Properties predicted by machine learning for known or invented materials:

changchengite (BiIrS), fluorine at the sulfur position (F$_{\mathrm{S}}$) by ML-DD-RSH-CAM (remark: further charges may be stable) -> (+1/0) thermodynamic transition level above the valence band edge 1.14 eV
ordered In$_{0.75}$Al$_{0.25}$N in P$\bar{4}$3m, cubic, indium self-interstitial (In$_{\mathrm{i}}$) by ML-hybrid DFT (HSE06) (remark: further charges may be stable) -> (+1/0) thermodynamic transition level above the valence band edge 1.51 eV